Surrogate-model predictions

We ran ML-HSE06 on a complex of As in place of one Hf atom and substitutional Te on the O sublattice in monoclinic HfO2 and found that its binding energy (attraction positive) for As_Hf(+1) + Te_O(0) → As_Hf–Te_O(+1) is 1.8 eV. We ran ML-HSE06 on a F_C substitution beside Ba replacing a Si atom in 4H-SiC and found that its association energy for Ba_Si(0) + F_C(+3) → Ba_Si–F_C(+3) is 2.97 eV.